Estimates, from a fitted model

# ML-estimated ionization energy [eV]; ML-estimated energy gap [eV]; ML-estimated θ_D [K]
Rb3As2I9 is 5.76, 2.0, 117
Zn0.63Sn1.37N2 is 5.55, 1.4, 445
NbI3 is 5.08, 0.37, 135
Ge3P4 is 5.62, 1.2, 371
Rb4CdP2 is 3.01, 1.4, 153
K2CsN is 2.16, 1.0, 132
K3Sb2Cl9 (P-3m1) is 6.61, 2.8, 180
SnH5SI3N2 is 5.73, 1.8, 153
neodymium dioxide (NdO2) is 5.63, 4.4, 412
Cs2AgBiI1.55Br4.45 is 6.29, 2.2, 130